Estimated by a model fitted to DFT

According to ML-r2SCAN, vacancy-mediated N diffusion in SiC (F-43m) (3C, on Si's site, paired with a vacancy of Si, charge -2) has a migration energy of 5.27 eV.